ML estimates (not first-principles results)

Formula & Symmetry & System & Theory & Remark & Result \\
\hline
Si0.69Y0.27La0.04O1.85 glass & - & - & ML-hybrid DFT (HSE06) & a learned potential made the glass & estimated gap with tail states 5.8 eV \\
Sn(101) (I41/amd)/Ca3SnO(110) (Pm-3m) & - & - & ML-r2SCAN+rVV10 & this method failed a lab check & work of separation 1.2 J/m² \\
MnAlCu2Ge2 & Fm-3m & - & ML-DFT (r2SCAN) & - & bulk modulus 100 GPa \\
BaUC2O8 & Cmcm & (100) surface, from the bulk band edges & ML-hybrid DFT (HSE06) & - & ionization potential 8.2 eV \\
bilayer CuInP2Se6 & - & - & ML-r2SCAN+rVV10 & this method failed a lab check & work of separation 0.28 J/m² \\
monoclinic K2Sb4O11 & C2/m, No. 12 & (20-1) surface & ML-RPBE & - & adsorption energy of H2O by RPBE -0.9 eV \\
interface of Ag0.5K0.5NbO3 with Pb0.5Sr0.5TiO3 on SrSn0.5Ti0.5O3(001) & - & - & an ML model of a dielectric-dependent hybrid with spin–orbit coupling & this method failed a lab check & hole barrier from the first layer into the second -0.6 eV \\
Ca3Mn2B2H20S12O17 & P-1 & - & ML-r2SCAN+U+rVV10 & - & mean electron effective mass 8 electron masses \\
orthorhombic Cs2ZnTiSe4 & Fddd, No. 70 & - & ML-r2SCAN+rVV10 & - & shear modulus 8 GPa \\
Si0.43Mg0.43Ta0.14O1.64 glass & - & - & an ML model of a learned potential & - & density 3.6 g/cm³ \\
trigonal Ba6Sb3Br2Cl & P-3m1, No. 164 & - & ML-r2SCAN+rVV10 & - & formation energy -1.9 eV per atom \\
Ca2Ta2O7(100) (Fd-3m)/SrO(100) (Fm-3m) & - & - & ML-r2SCAN+rVV10 & this method failed a lab check & work of separation 1.2 J/m² \\
CaNb2O4(100) (Pbcm) on a BaSnO3(110) (Pm-3m) substrate & - & - & ML-r2SCAN+rVV10 with HSE06 band edges & - & valence offset (film less substrate) 3.1 eV \\
CaCl2 & P-3m1 & (10-10) surface, from the bulk band edges & ML-hybrid DFT (HSE06) & - & ionization potential 8.7 eV \\
ScNb4Mn5 & P4/mmm & - & ML-DFT (r2SCAN) & - & plasma frequency 3.7 eV \\
Fe(110) on RhSi(110) (FeSi structure) & - & - & ML-r2SCAN+rVV10 & this method failed a lab check & work of separation 3.9 J/m² \\
rhombohedral SrCaSe2 & R-3m, No. 166 & (10-14) surface & ML-RPBE & - & adsorption energy of N by RPBE 2.3 eV \\
SiSnC2 & Pmn21 & - & ML-DFT (r2SCAN) & - & electronic permittivity 7.9 \\
Si3Ge(112) (P-4m2) [diamond structure (110)]/Ca3VN3(100) (Cmcm), fit 2 & - & - & ML-r2SCAN+rVV10 & this method failed a lab check & work of separation 1.5 J/m² \\
cubic niobium metal (Nb) & Im-3m, No. 229 & iron dissolved at low concentration & ML-DFT (r2SCAN) & - & heat of solution from its element 0.4 eV \\
orthorhombic Sr2CaIr4Ru2 & Pmm2, No. 25 & - & ML-r2SCAN, quasi-harmonic to first order & - & mean linear thermal expansion at 300 K by r2SCAN 9 10⁻⁶/K \\
K8As2Po & Immm & - & ML-r2SCAN and r2SCAN+rVV10 & - & static dielectric constant 12 \\
Sr2Al5GaSiC & P-3m1 & - & ML-DFT (r2SCAN) & - & formation energy -0.3 eV per atom \\
rhombohedral Li9SbAs2Se12 & R3m, No. 160 & - & ML-r2SCAN+rVV10 & - & estimated band gap 0.9 eV \\
hexagonal Cs2CrCl6 & P63mc, No. 186 & - & ML-r2SCAN+U+rVV10 & - & mean electron effective mass 6 electron masses \\
tetragonal Hf2Pt2Sn & P4/mbm, No. 127 & - & ML-DFT (r2SCAN) & - & plasma frequency 4.1 eV \\
ScNi2/InAs(110) interface & - & - & ML-DFT (r2SCAN) & - & interface energy 0.2 J/m² \\
orthorhombic BaTi2O4 & Pnma, No. 62 & - & ML-hybrid DFT (HSE06) & - & electronic permittivity 5.1 \\
K(110) on MgWO4(010) (wolframite structure) & - & - & ML-r2SCAN+rVV10 with HSE06 band edges & - & electron barrier 0.2 eV \\
Pt(001) on a LiTaO3(11−20) (lithium niobate type) substrate & - & - & ML-r2SCAN+rVV10 with HSE06 band edges & - & electron barrier 2.0 eV \\
monoclinic La6PtO5 & C2/m, No. 12 & - & ML-hybrid DFT (HSE06) & - & estimated band gap 0.0 eV \\
AgBi2Se3Cl & P21/m & - & ML-r2SCAN+rVV10 & - & mean electron effective mass 0.26 electron masses \\